# Surrogate-model predictions for materials that may not exist (not simulated directly)

ML-r²SCAN run on Rh8GeSi2 (Immm) finished: estimated E_gap = 0.0 eV
ML-r²SCAN+rVV10 run on a-Hf15.8Al12.4W5.4O66.4 (remark: a learned potential made the glass) finished: formation energy relative to the pure elements = -3.2 eV/atom